{"compound": "Ga5P3Se2O", "space_group": "Pmm2", "method": "ML-r²SCAN", "Debye temperature from the first moment of the phonon density of states [K]": 455}
{"compound": "Sr2GdTaO6", "space_group": "P21/c", "method": "ML-r²SCAN", "Debye temperature from the first moment of the phonon density of states [K]": 557}